According to ML-HSE06+SOC, In0.5Ga0.5As0.3125P0.6875/In0.5625Ga0.4375As on GaAs0.3125Sb0.6875(001) (remark: this method failed a lab check) has an electron barrier from In0.5Ga0.5As0.3125P0.6875 into In0.5625Ga0.4375As of -0.36 eV.
According to ML-HSE06+SOC, the GaSb/InxAl1−xAs (x = 0.0625) heterojunction, coherently strained to (001)-oriented Al0.3125Ga0.6875As (remark: this method failed a lab check) has an electron barrier from GaSb into In0.0625Al0.9375As of -0.04 eV.
According to ML-HSE06+SOC, the InP1−xSbx (x = 0.25)/AlAs1−xSbx (x = 0.4375) heterojunction, coherently strained to (001)-oriented In0.6875Ga0.3125Sb (remark: this method failed a lab check) has an electron barrier from InP0.75Sb0.25 into AlAs0.5625Sb0.4375 of 0.61 eV.
At the ML-HSE06+SOC level, the GaAs/MgS1−xSex (x = 0.125) heterojunction, coherently strained to (001)-oriented GaAs (remark: this method failed a lab check) shows an electron barrier from GaAs into MgS0.875Se0.125 of 0.50 eV.